* MgP$_{2}$O$_{6}$ (I$\bar{4}$2d): ML-DFT (r2SCAN) optical dielectric constant calculated with r2SCAN 2.26
* Na$_{3}$VO$_{4}$ (I$\bar{4}$2m): ML-hybrid DFT (HSE06) high-frequency dielectric constant ε$_{∞}$ 2.49
* MnW$_{7}$O$_{24}$ (P$\bar{1}$): ML-r2SCAN+U and HSE06 high-frequency dielectric constant ε$_{∞}$ 5.58
* Be$_{8}$BAsTe$_{2}$S$_{6}$ (P3m1): ML-DFT (r2SCAN) optical dielectric constant calculated with r2SCAN 5.96
* RbLaZrO$_{4}$ (P$\bar{4}$2$_{1}$m): ML-DFT (r2SCAN) high-frequency dielectric constant ε$_{∞}$ 3.74
* Rb$_{3}$Bi$_{2}$SbF$_{12}$ (Pna2$_{1}$): ML-DFT (r2SCAN) high-frequency dielectric constant ε$_{∞}$ 2.55
* Ba$_{2}$FeNbO$_{6}$ (Fm$\bar{3}$m): ML-PBE0 high-frequency dielectric constant ε$_{∞}$ 5.13
* Na2HgBr4 (Cmmm): ML-DFT (r2SCAN) optical dielectric constant calculated with r2SCAN 3.24
* LaCu2InO4 (P-3m1): ML-hybrid DFT (HSE06) high-frequency dielectric constant ε$_{∞}$ 4.25
* Al$_{3}$GaC$_{12}$N$_{22}$ (R3c): ML-DFT (r2SCAN) optical dielectric constant calculated with r2SCAN 2.83
* SrTiO3 (Pmc21): ML-r2SCANh high-frequency dielectric constant ε$_{∞}$ 5.05
* Ti$_{6}$Zn$_{3}$GeW$_{3}$O$_{26}$ (P6$_{3}$/mmc): ML-HSE06, on the structure from r2SCANh high-frequency dielectric constant (HSE06) 4.86
* BaSeO$_{2}$ (P$\bar{4}$2$_{1}$m): ML-r2SCAN and r2SCAN+rVV10 high-frequency dielectric constant ε$_{∞}$ 3.90
* NaInO$_{2}$ (R$\bar{3}$c): ML-DFT (r2SCAN) high-frequency dielectric constant ε$_{∞}$ 3.55
* TlVBr$_{3}$ (P6$_{3}$/mmc): ML-hybrid DFT (HSE06) high-frequency dielectric constant ε$_{∞}$ 4.15
* Sr$_{2}$GaTaO$_{6}$ (P4/mcc): ML-HSE06, on the structure from r2SCANh high-frequency dielectric constant (HSE06) 4.02
* CoHfF6 (R-3): ML-r2SCAN+U and HSE06 high-frequency dielectric constant ε$_{∞}$ 2.14
* Sr$_{5}$Mn$_{3}$O$_{12}$F (P6$_{3}$/m): ML-hybrid DFT (HSE06) high-frequency dielectric constant ε$_{∞}$ 3.25
* Ba(OH)$_{2}$ (P2$_{1}$2$_{1}$2$_{1}$): ML-hybrid DFT (HSE06) high-frequency dielectric constant ε$_{∞}$ 2.81
* C$_{8}$H$_{22}$I$_{6}$N$_{2}$ (P$\bar{1}$): ML-hybrid DFT (HSE06) high-frequency dielectric constant ε$_{∞}$ 3.93
* Cs2BeBr4 (Pnma): ML-hybrid DFT (HSE06) high-frequency dielectric constant ε$_{∞}$ 2.82
* SrNi$_{2}$SnF$_{8}$ (P$\bar{1}$): ML-hybrid DFT (HSE06) high-frequency dielectric constant ε$_{∞}$ 2.65
* high-temperature monoclinic BiPO$_{4}$: ML-hybrid DFT (HSE06) high-frequency dielectric constant ε$_{∞}$ 3.64
* Ta$_{7}$Nb$_{7}$CoI$_{2}$O$_{36}$ (Ibam): ML-PBEsol+U high-frequency dielectric constant ε$_{∞}$ 6.59
* MgSnPbO$_{5}$ (C2/c): ML-r2SCANh high-frequency dielectric constant ε$_{∞}$ 3.88
* LaZrSbO6 (Pna21): ML-r2SCAN+U high-frequency dielectric constant ε$_{∞}$ 4.19
* BeSeO4 (Pm): ML-DFT (r2SCAN) high-frequency dielectric constant ε$_{∞}$ 2.67
* Ca$_{2}$BiMoO$_{6}$ (C2/m): ML-hybrid DFT (HSE06) high-frequency dielectric constant ε$_{∞}$ 5.29
* Ni2Sc2O5 (C2): ML-r2SCAN+U and HSE06 high-frequency dielectric constant ε$_{∞}$ 4.32
* CaTaSbO$_{6}$ (Pna2$_{1}$): ML-r2SCANh high-frequency dielectric constant ε$_{∞}$ 3.91
* CuAlVO$_{4}$ (Cmcm): ML-hybrid DFT (HSE06) high-frequency dielectric constant ε$_{∞}$ 4.75
* NaLiAg$_{8}$Cl$_{10}$ (P2$_{1}$2$_{1}$2): ML-DFT (r2SCAN) optical dielectric constant calculated with r2SCAN 3.82